Estimates, from a fitted model

# ML-estimated Poisson ratio
Ti2Y4S3O7: 0.29
C4N3: 0.23
PdY (Pm-3m, no. 221): 0.35
Al2CaGd2O7: 0.25
V3Mg2C4P: 0.23
Pr11Ge3C8: 0.28
Fe2Hf0.93Nb0.07: 0.26
Fe2Nd2CaO7: 0.29
Fe6DySi6: 0.22
Si0.02Ge0.98: 0.22
ZrC0.3267Ba0.0033N0.58: 0.21
La1.03Ho1.97NbO7 (C2221, no. 20): 0.26
ZrCr4C4N: 0.26
La0.03Er0.97PO4: 0.31
Mo0.8Nb0.2Si0.98: 0.23
Ni2TiZnN2: 0.31
dihafnium nitride (Hf2N): 0.27
ScTmO3: 0.28